Fe2 Ga9 Mg1 (P6/mmm) | ML-r²SCAN | A^U 0.39
In1 Ru4 Sc1 (F-43m) | ML-r²SCAN | A^U 0.65
C2 Ga1 Ta1 Ti2 (P63/mmc) | ML-r²SCAN | A^U 0.044
La2 Rh3 Y2 (I213) | ML-r²SCAN | A^U 0.30